Estimates for ideal, clean interfaces

crystal, theory, remark, work of separation per unit area [J/m2]
orthorhombic Cs2P3 (001) covered by cubic V3Sb (100), ML-estimated r²SCAN+rVV10, this method failed a lab check: work of separation, 0.99
triclinic HfZrO4 (101) [baddeleyite (-101)] covered by rhombohedral NaYS2 (0001), ML-estimated r²SCAN+rVV10, -, 0.6